Surrogate-model predictions

Crystal  Method  Remark  W_sep [J/m²]
MgSiN2(010) (Pna21)/CsAuCl3(001) (I4/mmm) junction  surrogate r²SCAN+rVV10  -  0.44
Pd2B(010) (Pnnm)/KLaTe2(10-14) (R-3m) junction  surrogate r²SCAN+rVV10  this method failed a lab check: work of separation  1.37
Fm-3m Ni(100) on Fm-3m PbS(100)  surrogate r²SCAN+rVV10  this method failed a lab check: work of separation  2.03
Ti3B4(001) (Immm)/NdMg2(111) (Fd-3m) junction  surrogate r²SCAN+rVV10  -  2.16
BaSe(100) (Fm-3m)/CdZnTe2(100) (P-4m2) [zincblende (110)] junction  surrogate r²SCAN+rVV10  -  0.34
F-43m InSb(100) on R-3m CuAlO2(11-20)  surrogate r²SCAN+rVV10  -  0.72
MgPd(110) (Pm-3m)/Ti2GaN(10-10) (P63/mmc) junction  surrogate r²SCAN+rVV10  -  1.75
CrB4(101) (Pnnm)/BaTiO3(100) (Amm2) junction  surrogate r²SCAN+rVV10  this method failed a lab check: work of separation  1.83